| Formula | Symmetry | Case | Theory | Remark | E(+1/0) - E_VBM [eV] |
|---|---|---|---|---|---|
| Zn3Mo2O9 | P2_1/m, monoclinic | Gd_Zn center | ML-r2SCAN with HSE06 band edges | further charges may be stable; 4f levels left out | 3.44 |
| Cs2NaInSb2 | Fddd, orthorhombic | K_Cs center | ML-HSE06 | further charges may be stable | 0.01 |
| GaAlO3 | R32, rhombohedral | Cr_Ga center | ML-r2SCAN with HSE06 band edges | further charges may be stable | 1.85 |
| ordered Cd0.5Zn0.5GeP2 | I-4, tetragonal | Mg_Cd center | ML-r2SCAN with HSE06 band edges | further charges may be stable | 0.01 |
| Ba2SiO4 | Pnma | C on O's site | ML-r2SCAN with HSE06 band edges | further charges may be stable | 2.84 |
| boron nitride | P6_3/mmc, hexagonal | C_N center | ML-HSE06 | further charges may be stable | 0.07 |
| Ga15SbTe8Se32 | I-4, tetragonal | Cl_Se center | ML-HSE06 | further charges may be stable | 1.23 |
| Mg4Ta2Co3Sb5 | Cc | Ni on Co's site | ML-HSE06 | further charges may be stable | 0.47 |
| Zn2PbO4 | P4_122, tetragonal | Pb_Zn center | ML-DD-RSH-CAM | further charges may be stable | 2.97 |
| NaNi2(BO3)Cl2 | R32, rhombohedral | V_B center | ML-HSE06 | further charges may be stable | 1.38 |
| Ba(N3)2 | P21/m | Se on N's site | ML-r2SCAN with HSE06 band edges | further charges may be stable | 2.10 |
| Ba2ThSi8O20 | I422, tetragonal | Nb_Th center | ML-DD-RSH-CAM | further charges may be stable | 4.10 |
| trigermanium tetranitride | I-43d, cubic | Sb_Ge center | ML-r2SCAN with HSE06 band edges | further charges may be stable | 3.05 |
| Bi2Ge3O9 | P63/m | Sn on Bi's site | ML-HSE06 | further charges may be stable | 1.92 |
| ordered W0.875Mo0.125Se2 | P-6m2, hexagonal | F_Se center | ML-r2SCAN+rVV10 with HSE06 band edges | further charges may be stable | 0.59 |
| NaBaPO4 | P3m1, trigonal | Ba_i center | ML-HSE06 | further charges may be stable | 5.71 |